Machine-learning estimates, not calculations

calcium fluoride [Fm-3m], (Zr_Ca–O_i) defect complex
functional: surrogate HSE06
binding energy (positive if they attract) (Fermi level at the conduction band's bottom): 0.09 eV

wurtzite GaN [P63mc], Cd on Ga's site next to interstitial Na
functional: ML-HSE06
binding energy (positive if they attract) (between neutral defects): 3.36 eV

bixbyite indium oxide [Ia-3], (Mo_In–K_i) defect complex
functional: ML-predicted HSE06
binding energy (positive if they attract) (Mo_In(+2) + K_i(+1) → Mo_In–K_i(+3)): -0.64 eV

ZB gallium arsenide, (Ag_Ga–Cu_Ga) defect complex
functional: estimated HSE06
remark: shallow levels aren't counted
transition level above valence band (-2/-3): 0.87 eV

beta-Si3N4 [P63/m], Lu on Si's site next to Mg on Si's site
functional: surrogate HSE06
remark: shallow levels aren't counted
transition level above valence band (0/-1): 1.07 eV

zinc-blende gallium antimonide [F-43m], (Cl_Sb–Na_i) defect complex
functional: ML-predicted HSE06
remark: shallow levels aren't counted
transition level above valence band (+1/-1): 0.66 eV

CdTe [F-43m], Bi migration by the interstitial mechanism, zinc-blende, charge +5
functional: ML-predicted r2SCAN
migration barrier: 1.46 eV

rutile germanium dioxide [P42/mnm], (Ca_Ge–N_O) defect complex
functional: ML-estimated HSE06
remark: shallow levels aren't counted
transition level above valence band (+5/+4): 0.03 eV

diamond-cubic germanium, (Ga_Ge–Zn_Ge) defect complex
functional: ML-estimated HSE06
binding energy (positive if they attract) (between neutral defects): -0.11 eV

YAG [Ia-3d], migration of the Se_O–Vac_O pair, garnet, neutral charge state
functional: ML-HSE06
migration barrier: 3.86 eV

alpha-alumina [R-3c], (Sc_Al–Cu_i) defect complex
functional: ML-predicted HSE06
binding energy (positive if they attract) (between neutral defects): 1.16 eV

α-quartz SiO2 [P3221], Hf on Si's site next to Sc on Si's site
functional: ML-predicted HSE06
binding energy (positive if they attract) (between neutral defects): 0.34 eV

zinc oxide [P63mc], arsenic diffusing interstitially, wurtzite, 1+ charge state
functional: surrogate r2SCAN
migration barrier: 0.81 eV

molybdenite (molybdenum disulfide) [P63/mmc], (Nb_Mo–Ta_Mo) defect complex
functional: ML-estimated HSE06
remark: shallow levels aren't counted
transition level above valence band (-1/-2): 0.36 eV

TiO2 [I41/amd], Bi migration by the interstitial mechanism, anatase, charge +1
functional: estimated r2SCAN
migration barrier: 1.05 eV

bixbyite yttrium oxide, (B_Y–C_O) defect complex
functional: ML-predicted HSE06
binding energy (positive if they attract) (B_Y(0) + C_O(+2) → B_Y–C_O(+2)): 3.23 eV

polar orthorhombic hafnium oxide [Pca21], vacant oxygen site next to a vanadium interstitial
functional: ML-HSE06
binding energy (positive if they attract) (v_O(0) + vanadium_i(+1) → v_O–vanadium_i(+1)): 1.25 eV

monoclinic zirconia [P21/c], (Al_Zr–W_Zr) defect complex
functional: ML-predicted HSE06
remark: shallow levels aren't counted
transition level above valence band (-1/-2): 4.97 eV

C [Fd-3m], As on C's site next to interstitial Cl
functional: ML-HSE06
remark: shallow levels aren't counted
transition level above valence band (+2/+1): 1.66 eV

HfZrO4 [Pc], La on Zr's site next to Sc on Hf's site, an ordered alloy
functional: ML-predicted HSE06
remark: shallow levels aren't counted
transition level above valence band (+2/+1): 0.46 eV

BN [F-43m], vacancy of N next to interstitial Ni
functional: ML-predicted HSE06
remark: shallow levels aren't counted
transition level above valence band (+2/+1): 1.63 eV

zinc-blende ZnSe [F-43m], (Ca_Zn–Cu_Zn) defect complex
functional: ML-estimated HSE06
remark: shallow levels aren't counted
transition level above valence band (0/-1): 0.59 eV

tetragonal tin monoxide, (Ga_Sn–Sr_Sn) defect complex
functional: estimated HSE06
binding energy (positive if they attract) (Ga_Sn(0) + Sr_Sn(0) → Ga_Sn–Sr_Sn(0)): 0.1 eV

2H-aluminum nitride, (Nb_Al–Nb_Al) defect complex
functional: ML-HSE06
binding energy (positive if they attract) (Nb_Al(+1) + Nb_Al(+1) → Nb_Al–Nb_Al(+2)): 0.22 eV

Cu2O [Pn-3m], Re on Cu's site next to Re on Cu's site
functional: surrogate HSE06
remark: shallow levels aren't counted
transition level above valence band (+2/+1): 1.15 eV

zircon-type ZrSiO4, (In_Zr–La_Zr) defect complex
functional: surrogate HSE06
binding energy (positive if they attract) (In_Zr(0) + La_Zr(0) → In_Zr–La_Zr(0)): 0.37 eV

4H-SiC [P63mc], Ca on Si's site next to Mg on Si's site
functional: ML-HSE06
remark: shallow levels aren't counted
transition level above valence band (0/-1): 0.9 eV

zircon-type hafnium silicate, (I_O–H_i) defect complex
functional: ML-HSE06
binding energy (positive if they attract) (I_O(+3) + H_i(+1) → I_O–H_i(+4)): -0.66 eV

2H-tungsten disulfide [P63/mmc], (C_S–Ti_W) defect complex
functional: estimated HSE06
binding energy (positive if they attract) (C_S(0) + Ti_W(-1) → C_S–Ti_W(-1)): 0.2 eV

zinc telluride [F-43m], (Mn_i–Ni_i) defect complex
functional: ML-estimated HSE06
remark: shallow levels aren't counted
transition level above valence band (+1/0): 1.52 eV

cubic Sc2O3 [Ia-3], interstitial C next to interstitial C
functional: ML-estimated HSE06
binding energy (positive if they attract) (Fermi level at mid-gap): 2.32 eV

sphalerite (zinc sulfide), (Al_Zn–Cr_i) defect complex
functional: estimated HSE06
remark: shallow levels aren't counted
transition level above valence band (+1/0): 2.74 eV